Learned estimates of DFT results (not calculations):

Within ML-r²SCAN with HSE06 band edges, Pt on Si's site in Ca4SiTe2 in I-4m2 (remark: further charges may be stable) is found to have a donor level (+/0) above E<sub>v</sub> of 0.57 eV.
Within ML-r2SCAN, a neutral N vacancy in SrNb6N in P-1 (N-rich) is found to have a ΔE<sub>f</sub> of 3.89 eV.
the GaAs(100)–ErAu interface was studied in ML-r2SCAN, where its interface energy equals -0.29 J m⁻².
Within ML-HSE06 + spin-orbit coupling, the In<sub>0.5</sub>Al<sub>0.125</sub>Ga<sub>0.375</sub>As/Al<sub>0.3125</sub>Ga<sub>0.6875</sub>As<sub>0.75</sub>Sb<sub>0.25</sub> heterojunction grown on In<sub>0.375</sub>Ga<sub>0.625</sub>As(001) (remark: this method failed a lab check) is found to have a hole barrier from In<sub>0.5</sub>Al<sub>0.125</sub>Ga<sub>0.375</sub>As into Al<sub>0.3125</sub>Ga<sub>0.6875</sub>As<sub>0.75</sub>Sb<sub>0.25</sub> of -0.16 eV.
Within ML-HSE06, monoclinic La<sub>2</sub>CuFeO<sub>6</sub> in No. 14 is found to have an optical dielectric constant of 8.2.
a CaS(100)/Nb<sub>3</sub>Te<sub>4</sub>(10-10) stack was studied in ML-r²SCAN+rVV10 (remark: this method failed a lab check), where its interface separation energy equals 0.72 J m⁻².
Within ML-r²SCAN+rVV10, R-3 Mo3Te4(01-12) on Pm-3m CoAl(110) (remark: this method failed a lab check) is found to have an interface separation energy of 1.55 J m⁻².
Within an ML model of a dielectric-dependent hybrid + spin-orbit coupling, the β-Al<sub>0.25</sub>In<sub>0.5</sub>Ga<sub>1.25</sub>O<sub>3</sub>/β-Ga<sub>1.75</sub>In<sub>0.25</sub>O<sub>3</sub> heterojunction grown on β-AlGaO<sub>3</sub>(001) (remark: this method failed a lab check) is found to have an electron barrier from β-Al<sub>0.25</sub>In<sub>0.5</sub>Ga<sub>1.25</sub>O<sub>3</sub> into β-In<sub>0.25</sub>Ga<sub>1.75</sub>O<sub>3</sub> of 0.07 eV.
The Ni<sub>Se</sub> defect in trigonal Ca<sub>3</sub>SeS<sub>2</sub> in No. 164 was studied in ML-r²SCAN with HSE06 band edges (remark: further charges may be stable), where its donor level (+/0) above E<sub>v</sub> equals 1.05 eV.
Within ML-r²SCAN with HSE06 band edges, the SiGe(110)–Hf interface (remark: this method failed a lab check) is found to have an n-type barrier height of 0.55 eV.
The (0 0 1) surface plane of monoclinic K<sub>4</sub>HgAsP in No. 11 was studied in ML-r2SCAN, where its specific surface energy equals 0.19 J m⁻².
Within ML-r2SCAN, tetragonal BaNi<sub>2</sub>Sn<sub>2</sub>O<sub>7</sub> in No. 139 is found to have a CBM effective mass of 0.30 m_0.
orthorhombic MgSc<sub>2</sub>O<sub>4</sub> in No. 63 was studied in ML-HSE06, where its estimated electronic band gap equals 4.54 eV.
Within ML-r²SCAN+rVV10, monoclinic Ge<sub>2</sub>H<sub>6</sub>CdIn<sub>2</sub>N<sub>10</sub> in No. 8 is found to have a CBM effective mass of 0.34 m_0.
Within ML-r²SCAN+rVV10, rhombohedral Bi<sub>2</sub>GeS<sub>4</sub> in No. 166 (remark: without LO-TO splitting) is found to have a highest Γ-point phonon frequency of 276 cm^-1.
monoclinic Zn<sub>6</sub>CoPt<sub>4</sub>Rh in No. 15 was studied in ML-r2SCAN, where its shear modulus of elasticity equals 66 GPa.
Within ML-r2SCAN, the (0001) surface plane of rhombohedral Ti<sub>3</sub>Pt<sub>2</sub>N<sub>2</sub> in No. 166 is found to have a WF of 4.21 eV.
trigonal La<sub>6</sub>Y<sub>5</sub>GaCo<sub>2</sub>Sn<sub>3</sub> in No. 164 was studied in ML-PBEsol, where its shear modulus of elasticity equals 28.9 GPa.
Within ML-r²SCAN+U, the (1 0 0) surface plane of monoclinic CoSn(SO<sub>4</sub>)<sub>2</sub> in No. 12 (from the bulk band edges) is found to have a valence band maximum below the vacuum level of 7.95 eV.
Within ML-r²SCAN+rVV10, Sb(0001) on Sn-ended Ti2SnC(0001) (211 MAX structure) (remark: this method failed a lab check) is found to have a work of interfacial separation per unit area of 0.64 J m⁻².
Within ML-r2SCAN, amorphous SiO2/HfO2 with an oxide layer of 50% Lu and 50% La, at 3.6×10¹⁴ cations/cm² (remark: a learned potential made the glass; this method failed a lab check; the HfO2 is largely crystalline) is found to have a ΔV<sub>T</sub> of -0.449 V.
Within ML-r2SCAN, amorphous ZrO<sub>2</sub> with a Mg<sub>3</sub>Sn metal gate (remark: a learned potential made the glass) is found to have a rigid work of separation of 1.93 J m⁻².
orthorhombic Rb<sub>2</sub>CuTaSe<sub>4</sub> in No. 70 was studied in ML-TASK, where its estimated electronic band gap equals 2.73 eV.
The (1 1 1) surface plane of cubic ordered Sn<sub>0.5</sub>Si<sub>0.5</sub>F<sub>3</sub> in No. 225 (from the bulk band edges) was studied in ML-HSE06, where its valence band maximum below the vacuum level equals 8.09 eV.